Crystal	Symmetry	System	Method	Result
Pr3Hf2O8I	C2/c	at 300 K	ML-DFT (r2SCAN)	four-phonon percentage of the total scattering rate of heat-carrying phonons 7.7
Sb₃TaW	C2/m, No. 12	-	ML-r²SCAN+rVV10	total magnetic moment per atom 0.000 μ_B/atom
AgBrNb₆O₁₅	Amm2, No. 38	-	ML-DFT (r2SCAN)	hole effective mass along [001] 5.0 m0
As₃BrO₁₂Sr₅	P6₃/m, No. 176	-	ML-DFT (r2SCAN)	me* in the ab plane 0.45 m0
MgO₃V	P-1, No. 2	-	ML-r²SCAN+U	ν 0.276
Ag₄HMnO₅	Pnma, No. 62	-	ML-DFT (r2SCAN)	highest lattice vibrational frequency 3013 cm-1
CaGaIrZn	Amm2, No. 38	-	ML-DFT (r2SCAN)	r.m.s. Fermi speed 5.16 ×10⁵ m/s
Ba8ZrTi7O24	P21/c	-	ML-r²SCAN with spin–orbit coupling	spin-orbit-induced spin splitting in the conduction band 0.0 meV
CuHf₂Zr	P4/mmm, No. 123	-	ML-DFT (r2SCAN)	minimum plasma frequency 2.85 eV
GeMgS₃	P2₁/m, No. 11	-	ML-r²SCAN+rVV10	longitudinal wave speed cL 4.09 km/s
Ba₂Sb	I4/mmm, No. 139	-	ML-r²SCAN+rVV10	vib. free energy (298 K) -87 meV per atom
Ho₂O₅Si	Amm2, No. 38	300 K	ML-DFT (r2SCAN)	percentage of lattice thermal conductivity from wave-like tunnelling 10.2